# Estimates from a network trained on simulations for possibly hypothetical materials

crystal; space group; method; bulk resistivity at room temperature [μΩ-cm]
Ho-Al-Fe-Mo compound Ho2Al2Fe15Mo9; Pnma, no. 62; ML-DFT-PBEsol; 150
Sr-Al-Sn compound Sr3Al2Sn2; Immm, no. 71; ML-DFT (r2SCAN); 65